Surrogate-model predictions

## Pnnm Bi$_2$O$_2$S (110) covered by P6$_3$/mmc Co (10$\bar{1}$0)
ML-estimated r²SCAN+rVV10 results
remark: this method failed a lab check: work of separation
work of separation: 1.6 J/m²

## Fm$\bar{3}$m SnTe (100) covered by Fm$\bar{3}$m Cu (111)
ML-estimated r²SCAN+rVV10 results
remark: this method failed a lab check: work of separation
work of separation: 1.58 J/m²

## I4/m Ti4O5(001) on I4/mmm In(001)
ML-estimated r²SCAN+rVV10 results
work of separation: 1.05 J/m²

## P4$_2$/mnm TiO$_2$ (100) covered by Fm$\bar{3}$m YSb (100)
ML-estimated r²SCAN+rVV10 results
remark: this method failed a lab check: work of separation
work of separation: 1.21 J/m²